Surrogate-model predictions

{"compound": "tetragonal TeO2 (110) on a rhombohedral SrCN2 (11-20) substrate", "method": "ML-r²SCAN+rVV10", "work of interfacial separation [J/m^2]": 0.97}
{"compound": "orthorhombic Y3Ge4 (001) on a cubic Fe3Al (100) substrate", "method": "ML-r²SCAN+rVV10", "work of interfacial separation [J/m^2]": 2.72}